Formula, Space group, System, Theory, Remark, Result
Zr3Au/a-HfO2 gate stack, -, -, ML-r²SCAN, a learned potential made the glass, unrelaxed work of separation 3.33 J/m²
titanium tantalum nitride (TiTaN3), Pna21, (100) facet, ML-r²SCAN, -, ionization potential 6.08 eV
La2Mn(MoO4)2·6H2O, P21/c, -, ML-r2SCAN+U+rVV10, -, bulk modulus 51.5 GPa
a-Hf0.55Al0.25Si0.2O1.532N0.229, -, -, ML-r2SCAN with HSE06's shift, a learned potential made the glass; this method failed a lab check, estimated Tauc gap 4.65 eV
Ba3Pd2Au, Cm, -, ML-r²SCAN, without LO-TO splitting, highest zone-center phonon 119 cm-1
Ga2TeS, C2/c, (111) facet, ML-r²SCAN, -, surface energy 0.28 J/m2
Sc2Ga2Si5Ni2Rh2, P4/mmm, -, ML-r²SCAN, -, plasma frequency 3.99 eV
bismuth orthoborate (BiBO3), R-3c, -, ML-HSE06 with spin-orbit coupling, -, estimated band gap 3.31 eV